Surrogate-model predictions

We ran ML-predicted DFT (r2SCAN) on P_{i} diffusion in rock-salt magnesia in Fm-3m, No. 225 (+5 charge state) and found that its migration barrier is 3.44 eV.

We ran ML-DFT (r2SCAN) on Cd migration by the vacancy mechanism in ZrO2 in P42/nmc (tetragonal, on Zr's site, paired with a vacancy of Zr, charge -6) and found that its migration barrier is 2.64 eV.

When In migration by the interstitial mechanism in SiC in F-43m (3C, charge +1) is calculated with surrogate hybrid DFT (HSE06), the migration barrier is 2.22 eV.